| crystal | space group | method | result |
|---|---|---|---|
| CaBi(BO3)2 | R-3 | ML-HSE06 | predicted band gap 0.27 eV |
| Mo(110) on LaInO3(010) (orthorhombic perovskite structure) | - | ML-r2SCAN+rVV10 with HSE06 band edges | electron barrier 1.09 eV |
| BiSb3O6 | P-1 | ML-r2SCAN | electronic permittivity by r2SCAN 4.85 |
| Sn2OF2 | P4_2/nmc | ML-r2SCAN | predicted band gap 2.58 eV |